Estimates, from a fitted model

# ML-estimated electronic permittivity; ML-estimated static dielectric constant; ML-estimated band gap [eV]
CrGe$_2$ (chromium germanide) | 30.7 55 0.36
Eu$_4$Si$_3$O$_{12}$ | 3.61 11.2 3.3
KCl$_{0.03}$Br$_{0.97}$ | 2.33 4.80 7.2
V$_5$Cr$_6$Bi$_2$Cl$_3$O$_{32}$ | 4.58 12.2 1.7
Li$_3$DyAs$_2$ (lithium dysprosium arsenide) | 9.8 19.5 1.0
Pr$_3$AuO$_6$ (praseodymium gold oxide) | 4.87 17.2 2.3
Cd3Sb4Te9 | 28.1 90 0.54
Cs$_2$MnSe$_{1.9}$S$_{0.1}$ | 4.01 7.9 2.7
EuDy3Cd2As5 | 12.7 20.3 0.52
Rb$_{0.8}$K$_{0.2}$F (rubidium potassium fluoride) | 1.95 6.3 9.9
Na$_2$CrS$_4$ (sodium chromium sulfide) | 4.88 8.7 1.6
Ba$_2$TaAgS$_5$ (barium tantalum silver sulfide) | 6.3 18.0 2.1
Ga$_{1.86}$Fe$_{0.14}$O$_3$ (gallium iron oxide) | 3.68 12.7 4.0
OF$_3$ | 2.53 3.19 4.8
Sc$_2$Ge$_2$O$_7$ | 3.48 10.6 5.6
HoMn$_{0.3}$Cu$_{0.7}$O$_3$ (holmium manganese copper oxide) | 5.6 18.3 1.3
Li$_{0.73}$PdS$_{1.27}$ (lithium palladium sulfide) | 9.3 13.9 1.1
NaLaO$_2$ (sodium lanthanum oxide) | 3.58 19.3 5.2
CsEu$_3$Cl$_7$ (cesium europium chloride) | 2.87 7.1 3.5
Mg$_2$Sr$_2$Fe$_{12}$O$_{22}$ (magnesium strontium iron oxide) | 4.83 16.2 2.0
orthorhombic Eu$_{0.99}$Yb$_{0.01}$Br$_3$ (europium ytterbium bromide) (Pnma) | 4.31 8.2 2.5
PbHf0.14Te0.86O3 | 5.1 33.5 3.3
Y3B5Se12 | 6.8 12.0 2.0
I$_2$O$_7$ | 3.90 7.6 3.1